Values estimated by a neural network for real and hypothetical materials.

[ML-r2SCAN+rVV10] monoclinic Ta3SCl7 (Cm): predicted SOC-corrected band gap = 1.0 eV